ML estimates for possibly hypothetical materials (not first-principles results)

Pt4OS3 (P-4m2) by ML-r2SCAN meta-GGA => static k value 14
SrHfO3 (001) on a ZnIn2Se4 (100) substrate by ML-r²SCAN+rVV10 (remark: this method failed a lab check) => work of separation per unit area 0.7 J/m²